Estimates for ideal, clean interfaces

MoO2(−101) (tugarinovite structure) covered by Li(110)
functional: ML-r²SCAN+rVV10
remark: this method has passed no lab check, and failed one on pairs that react
work of separation: 2.45 J/m²

cubic LaMg(110)/monoclinic Y2Si2O7(110) stack
functional: ML-r²SCAN+rVV10
remark: this method failed a lab check: work of separation
work of separation: 1.1 J/m²

cubic GaAs(100)/cubic Si(100) stack
functional: ML-r²SCAN+rVV10
work of separation: 2.29 J/m²

P4132 Nb3Al2C(100) on I4/mmm Hf3Te2(001)
functional: ML-r²SCAN+rVV10
work of separation: 1.27 J/m²

Pnma ZrPtGe(001) on Pmmn Cu3Al(001)
functional: ML-r²SCAN+rVV10
work of separation: 3.04 J/m²

rock-salt HgPo(100)/cubic PbTe(100) stack
functional: ML-r²SCAN+rVV10
remark: this method failed a lab check: work of separation
work of separation: 0.82 J/m²

P4/mmm CoPt(001) on Pm-3m LaAlO3(110)
functional: ML-r²SCAN+rVV10
remark: this method failed a lab check: work of separation
work of separation: 1.74 J/m²

cubic PtSn2(110)/L12 ScRh3(110) stack
functional: ML-r²SCAN+rVV10
work of separation: 3.03 J/m²

fcc Ag(110)/CsCl-type NdHg(110) stack
functional: ML-r²SCAN+rVV10
work of separation: 1.85 J/m²

tetragonal YSi2(001)/trigonal TiTe2(0001) stack
functional: ML-r²SCAN+rVV10
work of separation: 0.46 J/m²

hexagonal Ta3AlC2(0001)/monoclinic ZnSiO3(100) stack
functional: ML-r²SCAN+rVV10
remark: this method failed a lab check: work of separation
work of separation: 2.55 J/m²

I4/mmm TaNi2(001) on C2/c Li3TaO4(001)
functional: ML-r²SCAN+rVV10
remark: this method failed a lab check: work of separation
work of separation: 1.95 J/m²

cubic YB6(111)/cubic Si(111) stack
functional: ML-r²SCAN+rVV10
remark: this method failed a lab check: work of separation
work of separation: 2.06 J/m²

pyrochlore Bi2Ir2O7(100)/cubic RbI(100) stack
functional: ML-r²SCAN+rVV10
remark: this method failed a lab check: work of separation
work of separation: 0.44 J/m²

cubic CdTe(111)A/cubic Rb2O(111) stack
functional: ML-r²SCAN+rVV10
work of separation: 0.84 J/m²

anti-ThCr2Si2-type Gd2BiO2(103)/tetragonal Ti4O5(100) stack
functional: ML-r²SCAN+rVV10
work of separation: 1.82 J/m²